ML-RPBE predicts that the ordered In0.75Al0.25Pt(101) surface [I4/mmm] has an adsorption energy of H by RPBE of -0.18 eV.
ML-r²SCAN predicts that the (010) surface of CuCdZnAlTe4 [Pc] (from the bulk band edges) has an ionization energy of 5.04 eV.
ML-r2SCAN+rVV10 predicts that ordered MoTe0.5Se1.5 [P3m1] (remark: without LO-TO splitting) has a highest zone-center phonon frequency of 352 cm-1.
ML-r²SCAN predicts that the FeB(111) surface [Cmcm] has an adsorption energy of H by r2SCAN of -0.34 eV.